Machine-learning estimates, not calculations

| Compound | Space group | System | Functional | Migration barrier [eV] |
|---|---|---|---|---|
| bixbyite yttrium(III) oxide | - | vacancy-mediated I diffusion on the O sublattice, q = +1 | surrogate r²SCAN | 3.02 |
| 3C-carborundum | - | vacancy-mediated Hf diffusion on the Si sublattice, q = -2 | ML-estimated r²SCAN | 3.98 |
| gallium(III) antimonide | - | migration of the F interstitial, q = -1 | estimated r²SCAN | 0.93 |
| Ge | Fd-3m | Ta migration by the vacancy mechanism, diamond-cubic, on Ge's site, paired with a vacancy of Ge, charge 0 | ML-estimated r²SCAN | 1.63 |